* tetragonal ordered Hf0.5Zr4.5Zn (P4/mmm, #123): ML-DFT-r2SCAN cohesive energy 5.11 eV/atom
* monoclinic RuHg12NiBe2Sc3 (P21/m, #11): ML-DFT-r2SCAN absorption of a small sphere in water (400 to 700 nm) 13.8 μm²/μm³
* orthorhombic ZnAlLa6Ca4 (Pmm2, #25): ML-DFT-r2SCAN lowest plasmon 10.2 eV
* tetragonal MgAg2Ba2O2Se2(1 0 5) surface (I4/mmm, #139): ML-DFT-r2SCAN filled surface states above valence top 0.377 eV
* hexagonal Zn3Pd2Nb (P-6m2, #187): ML-DFT-r2SCAN longitudinal sound speed 4.88 km/s
* half-Heusler BiNiGd: ML-DFT-r2SCAN largest shear thickness coupling k2 0.7 %
* tetragonal Sn4Ga3PtLa2 (P-4m2, #115): ML-DFT-r2SCAN absorption of a small sphere in water (700 to 1350 nm) 3.72 μm²/μm³
* monoclinic Al2MnBaS5 (C2/c, #15): ML-r2SCAN shifted to the HSE06 gap onset of direct absorption at 10 per μm 4.42 eV